# Machine-learning estimates for materials that may not exist (not simulated directly)

the junction between YAl0.25In0.75O3 and PbHfO3, strained to K0.5Ag0.5NbO3 (001) was studied in an ML model of a dielectric-dependent hybrid + SOC (remark: this method failed a lab check), where its Ec(PbHfO3) - Ec(YAl0.25In0.75O3) equals -1.55 eV. Within ML-r2SCAN, ZrMnFe (I4/mmm) (remark: without LO-TO splitting) is found to have a maximum zone-center phonon frequency (no LO-TO splitting) of 287 cm⁻¹. Within ML-r2SCAN+rVV10 with HSE06 band edges, interstitial H in ZnIn2GeP4 (I-42m) (remark: further charges may be stable) is found to have a trap level Et − Ev (+/0) of 1.30 eV. Sr3BN3 (P6_3/m) was studied in ML-r2SCAN, where its estimated bandgap energy equals 1.12 eV.